These calculated values have been blurred a little, so none is exact

Q: What does approximate DFT (r2SCAN) give for interstitial zirconium diffusion in garnet Y₃Al₅O₁₂ (net charge +4) (remark: In r2SCAN a form with the displaced host atom further from the guest, or the host further rearranged, lies up to 0.2 eV below the lowest compact form)?
A: The migration barrier for 3D percolation is 2.13 eV.

Q: What does approximate DFT (r2SCAN) give for interstitial molybdenum diffusion in diamond-cubic carbon (net charge 0) (remark: At the highest saddle the closed shell isn't the lowest electronic state)?
A: The migration barrier for 3D percolation is 4.8 eV.

Task: estimate the approximate DFT (r2SCAN) result for interstitial tantalum diffusion in zircon-type ZrSiO₄ (doubly positive, unpaired electrons: 1).
Answer: migration barrier along [0 0 1] 0.35 eV

Q: What does approximate DFT (r2SCAN) give for interstitial palladium diffusion in anatase titania (doubly positive)?
A: The migration barrier for 3D percolation is 1.21 eV.

Q: What does approximate DFT (r2SCAN) give for interstitial palladium diffusion in zinc-blende cadmium telluride (net charge 0)?
A: The migration barrier for 3D percolation is 0.38 eV.

Q: What does approximate DFT (r2SCAN) give for interstitial chlorine diffusion in zinc-blende indium(III) phosphide (singly negative)?
A: The migration barrier for 3D percolation is 0.6 eV.

Task: estimate the approximate DFT (r2SCAN) result for interstitial nitrogen diffusion in rutile germania (singly positive).
Answer: migration barrier for 3D percolation 0.56 eV

Task: estimate the approximate DFT (r2SCAN) result for F migration by the vacancy mechanism in BeO (P63mc) (wurtzite, on O's site, paired with a vacancy of O, charge +1) (remark: At the highest saddle the closed shell isn't the lowest electronic state).
Answer: E_mig within the (0 0 1) plane 4.67 eV

Q: What does approximate DFT (r2SCAN) give for interstitial helium diffusion in polar orthorhombic hafnia (net charge 0)?
A: The migration barrier along [0 0 1] is 2.12 eV.

Q: What does approximate DFT (r2SCAN) give for interstitial sulfur diffusion in θ-aluminum oxide (net charge 0)?
A: The migration barrier along [0 1 0] is 0.32 eV.

Q: What does approximate DFT (r2SCAN) give for interstitial tin diffusion in bulk 2H-molybdenum disulphide (net charge 0, unpaired electrons: 2) (remark: r2SCAN's barrier changed by -0.24 eV from the smaller supercell to the larger, so it may not be converged in the cell's size; In r2SCAN, at the lowest form, 2.0 electrons are in levels that lie above the host's conduction edge or under 0.15 eV below it, so they may be the host's, and the defect may not hold this charge there; In r2SCAN, at the highest saddle, 1.0 electrons are in levels that lie above the host's conduction edge or under 0.15 eV below it, so they may be the host's, and the defect may not hold this charge there; If the spin changes on the way, to 0 unpaired electrons, the barrier in r2SCAN could be as low as 0.82 eV)?
A: The E_mig within the (0 0 1) plane is 1.62 eV.

Task: estimate the approximate DFT (r2SCAN) result for interstitial zirconium diffusion in zinc-blende ZnSe (doubly positive, unpaired electrons: 2) (remark: The search reached its limit of time before it had tried every likely hop, so a lower path is likelier than usual; If the spin changes on the way, to 0 unpaired electrons, the barrier in r2SCAN could be as low as 0.74 eV; If the spin changes on the way, to 0 unpaired electrons, the barrier in HSE06 could be as low as 0.90 eV).
Answer: migration barrier for 3D percolation 1.34 eV